Rough figures, taken from calculations and perturbed at random

With approximate HSE06, we obtain for Si on the Zr site beside Al in place of one Zr atom in baddeleyite (ZrO2) (remark: the host may rearrange around Al_Zr–Si_Zr(+2); the host may rearrange around Al_Zr(+1)) a binding energy (positive if they attract) (Fermi level at the host's own trapped hole's level) of 0.63 eV.

Calculations on Be on the Al sublattice and the Ca-on-Al substitution side by side in wurtzite AlN with approximate HSE06 yield a binding energy associated with Be_Al(-1) + Ca_Al(-1) → Be_Al–Ca_Al(-2) of -0.73 eV.

Calculations on the first-neighbour pair formed by the N_O substitutional defect and the Hf-on-Al substitution in corundum (Al2O3) with approximate HSE06 (remark: Hf_Al–N_O(+4) may not be converged) yield a transition level for +4/+2 relative to the VBM of -0.32 eV.

With approximate HSE06, we obtain for a complex of P at a site normally held by Te and a single P atom replacing Te at nearest-neighbour separation in zinc-blende ZnTe a thermodynamic charge transition level (+1/0) from the valence band of 0.54 eV.